Estimated by a model fitted to DFT

* Fm-3m Co(110) on Pnma BaCu2Se2(001): surrogate r2SCAN+rVV10 (remark: this method failed a lab check: work of separation) separation work 2.7 J m-2
* Ba₃As₁₄(010) (P2₁/c)/HfO₂(101̄) (P2₁/c) junction: surrogate r2SCAN+rVV10 separation work 0.8 J m-2
* MoC(112̄0) (P6̄m2)/SnO(001) (P4/nmm) junction: surrogate r2SCAN+rVV10 (remark: this method failed a lab check: work of separation) separation work 1.4 J m-2
* FeAl₃Si₂(001) (Pbcn)/Si(100) (Fd3̄m) junction: surrogate r2SCAN+rVV10 (remark: this method failed a lab check: work of separation) separation work 2.3 J m-2